compound & space group & system & functional & VBM depth below vacuum [eV] \\
\hline
rhombohedral calcium barium iodide (Ca$_{2}$BaI$_{6}$) & R-3m & (0001) face & ML-r2SCAN+rVV10 & 6.98 \\
AlTiTaO6 & I41/amd & (114) surface & ML-r2SCAN+rVV10 & 7.51 \\